# Estimates from a network trained on simulations for known or invented materials

| formula | symmetry | system | theory | remark | result |
|---|---|---|---|---|---|
| GeBe2As2 | P-3m1 | - | ML-HSE06 | - | estimated electronic band gap 0.11 eV |
| fcc Pb(110) deposited on tetragonal LaCuOS(001) | - | - | ML-r2SCAN+rVV10 | this method failed a lab check | ideal work of separation 1.13 J/m2 |
| 2H-AgAlO$_2$(10$\bar{1}$0) deposited on 4H SiC(0001)A | - | - | ML-r2SCAN+rVV10 with HSE06 band edges | - | valence band offset E$_v$(AgAlO$_2$) − E$_v$(SiC) -0.92 eV |
| LiCaBr3 | P21/m | - | ML-r2SCAN+rVV10 | - | formation energy -2.05 eV per atom |
| Al$_2$Li$_2$Mg$_5$P$_6$ | P$\bar{4}$m2, #115 | - | ML-HSE06 with spin-orbit coupling where it matters, averaged at 300 K, over all directions | - | average hole effective mass (HSE06) 0.79 mₑ |
| GaIn$_3$Sb$_4$ | P$\bar{4}$3m, #215 | - | ML-r2SCAN | - | bulk modulus B 45.6 GPa |
| InP$_2$Sc | I$\bar{4}$2d, #122 | P-on-In antisite (PIn), at the chemical potential limit most favorable to the defect | ML-r2SCAN with HSE06 band edges | further charges may be stable | formation energy with the Fermi level at midgap 1.90 eV |
| ZnHf5N6 | C2/m | - | ML-r2SCAN, quasi-harmonic to first order | - | α$_V$/3 at 300 K (r2SCAN) 7.9 ppm/°C |
| monolayer ZrS3 on Td-MoTe2 | - | - | ML-r2SCAN+rVV10 with HSE06 band edges | this method failed a lab check | n-type barrier height 0.25 eV |
| tetragonal PbTiO$_3$(210) deposited on hexagonal ZnO(10$\bar{1}$0) | - | - | ML-r2SCAN+rVV10 with HSE06 band edges | - | valence band offset E$_v$(PbTiO$_3$) − E$_v$(ZnO) 0.74 eV |
| Ba$_2$O$_7$V$_2$ | C2/c, #15 | - | ML-r2SCAN | - | ε$_{elec}$ from r2SCAN 3.25 |
| Cu$_3$Ga | P6$_3$/mmc, #194 | - | ML-r2SCAN | - | rigidity modulus 47.8 GPa |